All values below are estimates from a machine-learned model of what the named method would give, not calculations or measurements. Some random noise has been added.

[estimated HSE06] The binding energy (neutral pair relative to its separate neutral parts, positive if bound) for a pair of adjacent defects in InP (F-43m) comprising W at a site normally held by In and a single S atom replacing P is -0.3 eV.
Estimated r2SCAN | one Zn atom in an interstitial position at the plane of contact between Ni3Sn4 and Ge(110) (remark: an idealized interface) | energy of segregation (dopant at the optimal interface site minus dopant in the semiconductor) | about -2.00 eV
Checked the estimated HSE06 binding energy (neutral pair relative to its separate neutral parts, positive if bound) for SnO with Sb on the Sn sublattice sitting right next to substitutional Te on the O site and got -0.32 eV.
For a defect pair in tetragonal SrTiO3 with Mg occupying one Ti site next to a vacancy left by a missing Sr atom, the neutral-pair binding energy at the estimated HSE06 level of theory is about -1.22 eV.
Question: For AgMg(110) deposited over a sheet density of 8.7e14 F atoms per cm² on orthorhombic perovskite-type LaScO3(100) (remark: this method failed a lab check: a work of adhesion's change between two substrates), what is the relaxed film-substrate work of separation in estimated r2SCAN+rVV10? Answer: about 1.2 J/m2.
For the pair binding energy (energy of the isolated neutral defects minus that of the neutral pair) of one Cl atom in an interstitial position next to an empty B lattice site in BN (F-43m), estimated HSE06 yields about 9.47 eV.
The estimated r2SCAN work of separation (relaxed, with the impurity staying on whichever surface gives the lower energy) for LaScO3(100) (orthorhombic perovskite structure) covered first with 8.7 atoms/nm² of H and then with Co(0001) (remark: not checked against measurements) is about 0.8 J/m².
Estimated r2SCAN | interstitial vanadium at the Si(110) face beneath a layer of ZrSi2 (C49) (remark: an idealized interface) | interfacial dopant segregation energy | -2.55 eV
Estimated r2SCAN | the Ni interstitial placed at the CoSi2-on-Si(110) interface (remark: an idealized interface) | solute segregation energy (energy with the dopant at its preferred interface site less that with it in the semiconductor) | -1.2 eV
When the Y2In/Si(001) interface with the B_i defect (remark: an idealized interface) is treated with estimated r2SCAN, the segregation energy (negative when the best interface site is more stable than a site inside the semiconductor) is -3.1 eV.
At the estimated HSE06 level, the trap binding energy (last interstitial only, all species neutral, positive if trapped) for interstitial Ni added to a vacancy decorated with one C on adjacent substitutional sites in silicon is about 3.76 eV.
Property: relaxed work of separation; system: the Pd(111)/MoO2(-101) (tugarinovite structure) interface with 0.38 ML of H (remark: this method has passed no lab check, and failed one on pairs that react); estimated r2SCAN+rVV10 value: about 0.89 J/m².
